Machine-learning estimates, not calculations

XeF4(10-2) [P2_1/c] on top of CdS(110) [F-43m] / estimated r2SCAN+rVV10 / work of separation: 0.57 J/m²
Fm-3m Co2MnSi(110) on P6/mmm MgB2(10-10) / estimated r2SCAN+rVV10 / work of separation: 3.67 J/m²
Co2MnSi(211) [Fm-3m] on top of Nb5Si3(100) [I4/mcm] / estimated r2SCAN+rVV10 / work of separation: 3.98 J/m²
P4/mmm NbRu(110) on R-3m PtTe(0001) / estimated r2SCAN+rVV10 / work of separation: 2.39 J/m²
Ru(10-11) [P6_3/mmc] on top of NiMnSb(111) [F-43m] / estimated r2SCAN+rVV10 / work of separation: 4.27 J/m²
AuSn(10-11) [P6_3/mmc] on top of Ag(110) [Fm-3m] / estimated r2SCAN+rVV10 / work of separation: 1.89 J/m²
SnO2(110) [P4_2/mnm] on top of SrCN2(01-12) [R-3m] / estimated r2SCAN+rVV10 / work of separation: 1.09 J/m²
Fm-3m K2PtCl6(100) on R-3m B(01-12) / estimated r2SCAN+rVV10 / work of separation: 1.15 J/m²
Mn2Au(103) [I4/mmm] on top of Li(100) [Im-3m] / estimated r2SCAN+rVV10 / work of separation: 1.84 J/m²
R-3m Y2C(10-14) on P63/mmc Mo2GaC(0001) / estimated r2SCAN+rVV10 / work of separation: 3.18 J/m²
HoHg(111) [Pm-3m] on top of WC(10-10) [P-6m2] / estimated r2SCAN+rVV10 / work of separation: 3.21 J/m²
FeNi3(110) [Pm-3m] on top of HfIr3(110) [Pm-3m] / estimated r2SCAN+rVV10 / work of separation: 4.38 J/m²
YGe(010) [Cmcm] on top of InTaO4(110) [P2/c] / estimated r2SCAN+rVV10 (remark: this method failed a lab check: work of separation) / work of separation: 2.47 J/m²
Fd-3m Bi2Ir2O7(100) on Pm-3m PdCu3(100) / estimated r2SCAN+rVV10 / work of separation: 1.75 J/m²
P63mc Ru7B3(11-20) on P4/nmm BaHBr(001) / estimated r2SCAN+rVV10 (remark: this method failed a lab check: work of separation) / work of separation: 0.85 J/m²
Pd4Se(100) [P-42_1c] on top of YScO3(001) [Pnma] / estimated r2SCAN+rVV10 (remark: this method failed a lab check: work of separation) / work of separation: 1.6 J/m²
TaRu(101) [P4/mmm] on top of NbN(10-12) [P-6m2] / estimated r2SCAN+rVV10 / work of separation: 4.28 J/m²
CaO2H2(0001) [P-3m1] on top of MoS2(0001) [R3m] / estimated r2SCAN+rVV10 / work of separation: 0.27 J/m²
SrH2(100) [Pnma] on top of ZrO2(110) [Pca2_1] / estimated r2SCAN+rVV10 / work of separation: 1.73 J/m²
Ag2F(10-10) [P-3m1] on top of Cu3Sn(100) [Pmmn] / estimated r2SCAN+rVV10 / work of separation: 1.61 J/m²
Fe(110) [Im-3m] on top of HfSi(110) [Pnma] / estimated r2SCAN+rVV10 / work of separation: 3.46 J/m²
Pt(111) deposited on In2O3(110) (bixbyite type) / estimated r2SCAN+rVV10 (remark: this method failed a lab check: a work of adhesion's change between two substrates) / work of separation: 1.62 J/m²
TbMg(100) [Pm-3m] on top of WO3(001) [P4/nmm] / estimated r2SCAN+rVV10 (remark: this method failed a lab check: work of separation) / work of separation: 4.43 J/m²
Fm-3m Co2MnSi(110) on Pm-3n Mo3Ga(110) / estimated r2SCAN+rVV10 / work of separation: 4.51 J/m²
Pm-3m Ti3InN(100) on I41md NbAs(101) / estimated r2SCAN+rVV10 / work of separation: 3.12 J/m²
Im-3m Cs(100) on Fm-3m TbAs(100) / estimated r2SCAN+rVV10 / work of separation: 0.68 J/m²
V3B4(001) [Immm] on top of Sr3V2O8(01-12) [R-3m] / estimated r2SCAN+rVV10 (remark: this method failed a lab check: work of separation) / work of separation: 1.34 J/m²
ZrRu(110) [Pm-3m] on top of Pt3Te4(0001) [R-3m] / estimated r2SCAN+rVV10 / work of separation: 2.14 J/m²
Zn(0001) [P6_3/mmc] on top of TmOI(001) [P4/nmm] / estimated r2SCAN+rVV10 (remark: this method failed a lab check: work of separation) / work of separation: 0.35 J/m²
GaAs(111)A [F-43m] on top of La2O2S(0001) [P-3m1] / estimated r2SCAN+rVV10 / work of separation: 1.27 J/m²
Cr5B3(001) [I4/mcm] on top of Cu2ZnSnS4(001) [I-4] / estimated r2SCAN+rVV10 (remark: this method failed a lab check: work of separation) / work of separation: 3.76 J/m²
FeB(001) [Pnma] on top of Os(0001) [P6_3/mmc] / estimated r2SCAN+rVV10 / work of separation: 4.48 J/m²